ML estimates for possibly hypothetical materials:

Task: estimate the ML-HSE06 hybrid DFT result for antisite Ga on the Te sublattice (Ga_Te) in AgGaTe₂ (space group Pna2₁) (remark: further charges may be stable).
Answer: (0/-) defect level above the top of the valence band 0.63 eV

Task: estimate the ML-r2SCAN with HSE06 band edges result for a P-on-S substitution (P_S) in CsBeVS₃ (space group C222₁) (remark: further charges may be stable).
Answer: (0/-) defect level above the top of the valence band 1.13 eV

Q: What does ML-HSE06 hybrid DFT give for F on S's site in CuInSiS4 (space group I-4) (remark: further charges may be stable)?
A: The (0/-) defect level above the top of the valence band is 1.97 eV.

Q: What does ML-r2SCAN with HSE06 band edges give for N vacancy in SrGa3N3 (space group P-3m1) (remark: further charges may be stable)?
A: The (0/-) defect level above the top of the valence band is 1.72 eV.

Task: estimate the ML-HSE06 hybrid DFT result for a Si-on-vanadium substitution (Si_V) in AgVO₃ (space group Cm) (remark: further charges may be stable).
Answer: (0/-) defect level above the top of the valence band 0.80 eV

Q: What does ML-r2SCAN with HSE06 band edges give for Se on In's site in In2SiSe (space group I-42d) (remark: further charges may be stable)?
A: The (0/-) defect level above the top of the valence band is 0.58 eV.

Task: estimate the ML-DD-RSH-CAM result for a Li-on-Zn substitution (Li_Zn) in ordered Mg₀.₇₅Zn₀.₂₅Se (space group P4̄3m) (remark: further charges may be stable).
Answer: (0/-) defect level above the top of the valence band 1.06 eV

Task: estimate the ML-HSE06 hybrid DFT result for In on F's site in MnIn2F6 (space group Imma) (remark: further charges may be stable).
Answer: (0/-) defect level above the top of the valence band 2.32 eV